Approximate values from a learned model for known or invented materials (not simulated directly):

Formula; Space group; System; Functional; Remark; (+1/0) defect level above the top of the valence band [eV]
ZnWN2; P6_3/mmc; H_i center; ML-DD-RSH-CAM; further charges may be stable; 0.94